Estimates, from a fitted model

compound | ML-estimated volume per atom [Å³]
GaCoP (gallium cobalt phosphide): 13.6
Cs3O7Sn2Tb: 19.4
Rb5Dy6SnCl27 (rubidium dysprosium tin chloride): 30
Ho0.98Er0.02H3 (holmium erbium hydride): 9.5
Ca0.4Ba0.6B2Rh2: 15.7
SiAg6WSe8: 24
Tl5Se5Br: 30
Ba6Co3TeBr6O9: 21